Estimated by a model fitted to DFT

ML-r2SCAN+rVV10 predicts that TiCoSb(100) (F$\bar{4}$3m) deposited on OsP$_{2}$(101) (Pnnm) has an ideal work of separation of 3.2 J m-2.

ML-r2SCAN+rVV10 gives YPd$_{3}$(100) (Pm$\bar{3}$m) deposited on Cu(110) (Fm$\bar{3}$m) an ideal work of separation of 3.3 J m-2.

ML-r2SCAN+rVV10 predicts that P63/mmc Re(0001) on Fm-3m Li2Te(110) (remark: this method failed a lab check: work of separation) has an ideal work of separation of 1.3 J m-2.

ML-r2SCAN+rVV10 predicts that Si$_{3}$N$_{4}$(0001) (P6$_{3}$/m) deposited on TlErS$_{2}$(0001) (R$\bar{3}$m) has an ideal work of separation of 0.6 J m-2.

ML-r2SCAN+rVV10 gives Pm-3m Cu3Au(100) on Fd-3m ZrMo2(100) an ideal work of separation of 3.8 J m-2.

ML-r2SCAN+rVV10 predicts that BaSiO$_{3}$(001) (P2$_{1}$2$_{1}$2$_{1}$) deposited on InN(11$\bar{2}$0) (P6$_{3}$mc) has an ideal work of separation of 0.8 J m-2.

ML-r2SCAN+rVV10 gives FeAl$_{3}$Si$_{2}$(001) (Pbcn) deposited on Cr(100) (Im$\bar{3}$m) an ideal work of separation of 3.7 J m-2.

ML-r2SCAN+rVV10 predicts that Tm(0001) (P6$_{3}$/mmc) deposited on Y$_{5}$Ge$_{3}$(10$\bar{1}$0) (P6$_{3}$/mcm) has an ideal work of separation of 2.5 J m-2.

ML-r2SCAN+rVV10 predicts that Co(100) (Fm$\bar{3}$m) deposited on AlInN$_{2}$(100) (Pmc2$_{1}$) [wurtzite (11-20)] (remark: this method failed a lab check: work of separation) has an ideal work of separation of 2.4 J m-2.

ML-r2SCAN+rVV10 predicts that NiSb(0001) (P6$_{3}$/mmc) deposited on Ni$_{3}$S$_{2}$(10$\bar{1}$1) (R32) has an ideal work of separation of 2.4 J m-2.

ML-r2SCAN+rVV10 gives CuAu(101) (P4/mmm) deposited on LiNbO$_{3}$(11$\bar{2}$0) (R3c) (remark: this method failed a lab check: work of separation) an ideal work of separation of 1.2 J m-2.

ML-r2SCAN+rVV10 gives TiIr$_{3}$(100) (Pm$\bar{3}$m) deposited on Mo$_{2}$N(001) (I4$_{1}$/amd) an ideal work of separation of 4.4 J m-2.

ML-r2SCAN+rVV10 gives Cu(001) on Ta2C(01−12) (anti-CdI2 structure) (remark: this method has passed no lab check, and failed one on pairs that react) an ideal work of separation of 3.5 J m-2.

ML-r2SCAN+rVV10 gives La$_{2}$O$_{3}$(110) (Ia$\bar{3}$) deposited on RuAl$_{2}$(111) (Fddd) an ideal work of separation of 1.8 J m-2.

ML-r2SCAN+rVV10 predicts that R-3m MoB2(10-14) on Cmc21 MoP2(111) has an ideal work of separation of 2.8 J m-2.

ML-r2SCAN+rVV10 predicts that BeSe(100) (F$\bar{4}$3m) deposited on CaHCl(001) (P4/nmm) has an ideal work of separation of 0.5 J m-2.

ML-r2SCAN+rVV10 predicts that AlSb(100) (F$\bar{4}$3m) deposited on CsS(101) (Immm) has an ideal work of separation of 0.7 J m-2.

ML-r2SCAN+rVV10 gives Na(100) (Im$\bar{3}$m) deposited on Ta$_{2}$N(11$\bar{2}$$\bar{1}$) (P$\bar{3}$1m) an ideal work of separation of 1.1 J m-2.

ML-r2SCAN+rVV10 predicts that LaSe(100) (Fm$\bar{3}$m) deposited on AlF$_{3}$(10$\bar{1}$1) (R$\bar{3}$c) (remark: this method failed a lab check: work of separation) has an ideal work of separation of 0.8 J m-2.

ML-r2SCAN+rVV10 predicts that C(0001) (P6$_{3}$/mmc) deposited on HoHg(100) (Pm$\bar{3}$m) has an ideal work of separation of 1.4 J m-2.

ML-r2SCAN+rVV10 gives Li(110) on TiO2-ended BaTiO3(001) (cubic perovskite structure) (remark: this method failed a lab check: a work of adhesion's change between two substrates) an ideal work of separation of 2.2 J m-2.

ML-r2SCAN+rVV10 predicts that TiSi$_{2}$(111) (Fddd) deposited on Ni$_{2}$B(101) (I4/mcm) has an ideal work of separation of 4.1 J m-2.

ML-r2SCAN+rVV10 gives Hf$_{2}$Ge(101) (I4/mcm) deposited on In(101) (I4/mmm) an ideal work of separation of 2.1 J m-2.

ML-r2SCAN+rVV10 predicts that Cu(111) (Fm$\bar{3}$m) deposited on LaRu$_{2}$(111) (Fd$\bar{3}$m) has an ideal work of separation of 2.5 J m-2.